# Predictions of a model fitted to DFT for possibly hypothetical materials (not calculations)

When Rb5Nb3OF18 (I4cm, No. 108) is calculated with ML-r²SCAN, the CBM effective mass is 28 m_0.
We ran ML-r²SCAN on Na3CaZn2F9 (P-3m1, No. 164) and found that its CBM effective mass is 0.54 m_0.
We ran ML-r²SCAN on EuAs2Si2S8 (P-3) and found that its CBM effective mass is 1.20 m_0.
When RbCdVCl6 (P312, No. 149) is calculated with ML-r2SCAN+U+rVV10, the CBM effective mass is 14.8 m_0.
When C10H16CuIN4S2 (C2/c) is calculated with ML-r2SCAN+rVV10, the CBM effective mass is 4.4 m_0.
When Ca2RhF8 (C2/m, No. 12) is calculated with ML-r²SCAN, the CBM effective mass is 21.0 m_0.
We ran ML-r²SCAN on Ba2SrAu2Al2O5 (P1, No. 1) and found that its CBM effective mass is 0.62 m_0.
We ran ML-r2SCAN+U on SrNiPF6 (P312, No. 149) and found that its CBM effective mass is 17.8 m_0.
When ordered In0.2Al0.8As (C2221, No. 20) is calculated with ML-r2SCAN+rVV10, the CBM effective mass is 0.34 m_0.
We ran ML-r²SCAN on Ba4P3O11(PO3) (P-1) and found that its CBM effective mass is 0.51 m_0.
When PbGa4O7 (Pmn21, No. 31) is calculated with ML-r²SCAN, the CBM effective mass is 0.70 m_0.
When Rb2AgZn2F7 (I4/mmm) is calculated with ML-r²SCAN, the CBM effective mass is 0.51 m_0.